# Learned estimates of DFT results for possibly hypothetical materials (not calculations)

LaY6ScTe4Se4 in Cm, No. 8 by ML-r2SCAN+rVV10 (remark: probably metallic, and in good metals electrons carry most of the heat) -> κ_min 0.58 W m-1 K-1
NbPd12Zn3 in R3m, No. 160 by ML-r2SCAN -> electronic density of states at the Fermi level N(E_F) 0.8 per eV per atom
YLaPt2 in P4/mmm, No. 123 by ML-r2SCAN -> single-crystal elastic constant C12 81 GPa
Nb2MoSb2 in P4/mbm, No. 127, neutral vacant Mo site, Mo-rich by ML-r2SCAN -> formation energy before relaxation 0.9 eV